Properties predicted by machine learning for possibly hypothetical materials:

melt-quenched amorphous HfO₂-doped MgO (12 mol% HfO₂) by ML-r2SCAN+rVV10 (remark: a learned potential made the glass) => E-modulus 131 GPa
melt-quenched amorphous WO₃-MgO-SiO₂-Y₂O₃ (molar ratio 58.6:20.9:15.7:4.7) by ML-r2SCAN+rVV10 (remark: a learned potential made the glass) => E-modulus 49.6 GPa